Properties predicted by machine learning for real and hypothetical materials.

ML-RPBE run on Rh3Sb4 [C2/m], (100) surface finished: E_vac − EF = 4.45 eV
ML-r2SCAN+rVV10 with HSE06 band edges run on BiAgP2S6 [P-1], Se on the S site, optimal growth conditions for forming the defect (remark: further charges may be stable) finished: E_form (EF at midgap) = -0.01 eV
ML-r2SCAN+rVV10 with HSE06 band edges run on Pnma SnS(100) on I-42d ZnGeP2(100) finished: valence band offset Ev(film) − Ev(substrate) = 0.08 eV
ML-DFT-r2SCAN run on Zn2Ru2Sr [Fddd] finished: electron-phonon resistivity at 300 K = 73 μΩ cm
ML-DD-RSH-CAM run on Hg2Ca2O7·2H2O [P-1], Li on Hg's site (remark: further charges may be stable) finished: trap level Et − Ev (0/1−) = 2.74 eV
ML-r2SCAN with HSE06 band edges run on In6S7 [P21/m], Br on the S site (remark: further charges may be stable) finished: trap level Et − Ev (1+/0) = 0.72 eV
an ML model of a dielectric-dependent hybrid with spin–orbit coupling run on KTaO3/NaSbO3, strained to CaZr0.5Ge0.5O3 (001) (remark: this method failed a lab check) finished: conduction band offset Ec(second layer) − Ec(first layer) = -0.99 eV
ML-DFT-HSE06 run on Zn2SrTe2O7 [C2] finished: electronic contribution to the dielectric constant = 3.36
ML-r2SCAN+U+rVV10 run on FeSbMoO7 [P-1] (remark: without LO-TO splitting) finished: highest phonon wavenumber at q = 0 (without LO–TO splitting) = 939 cm^-1
an ML model of a learned potential run on amorphous Si80Al20 oxynitride with 21% N finished: mass density ρm = 2.51 g/cm^3
ML-r2SCAN with HSE06 band edges run on Ni3B on Ga2AsP(001) (remark: this method failed a lab check) finished: n-SBH = 1.08 eV
ML-r2SCAN+rVV10 with HSE06 band edges run on LaSeF(10-10) [P63/mmc]/InAs(110) [F-43m] heterojunction finished: valence band offset Ev(film) − Ev(substrate) = -1.06 eV